At the ML-HSE06 hybrid DFT level, CdKO₆PbTa (space group F4̄3m) shows a predicted energy band gap of 2.72 eV. According to ML-HSE06 hybrid DFT, Cu₃HfLiS₃Se (space group R3m) has a predicted energy band gap of 2.74 eV.